Read every value below as a machine-learned estimate of what the stated method would give, not as a calculation or measurement. Some random noise has been added.

The predicted binding energy Eb (isolated defects minus complex) for neutral defects for the Na interstitial adjacent to Sb at the Se position in zinc-blende ZnSe, using ML-predicted hybrid DFT (HSE06), is 2.1 eV.
System: the V_{O}-Ptᵢ associate in monoclinic zirconium(IV) oxide; functional: ML-predicted hybrid DFT (HSE06); E_bind (neutral pair from neutral constituents, positive if bound): 3.00 eV.
At the ML-predicted hybrid DFT (HSE06) level, the neutral-pair binding energy for a pair of adjacent defects in 1L-WSe₂ comprising P substituting for W and B substituting for W is 1.7 eV.
With exchange and correlation described by ML-predicted hybrid DFT (HSE06), the E_bind (positive if bound) for neutral defects for the (Nb_i + Al_i) complex in h-boron nitride (P6_3/mmc, no. 194) is about 2.53 eV.
When Pdᵢ-W_{B} in hexagonal BN is treated with ML-predicted hybrid DFT (HSE06), the pairing energy (isolated defects minus complex) for neutral defects is about 1.7 eV.
